Estimates from a network trained on simulations:

Crystal  Symmetry  Method  Estimated band gap [eV]
SnHf4PbN3  R3m, No. 160  ML-r²SCAN  0.00